Approximate values from a learned model (not calculations)

Formula, Symmetry, Functional, Formation enthalpy [eV per atom]
Sr6CoN5, "P63/mcm, #193", ML-DFT-r2SCAN, -0.7
cesium hafnium bromide, "Fm-3m, #225", ML-r2SCAN+rVV10, -1.9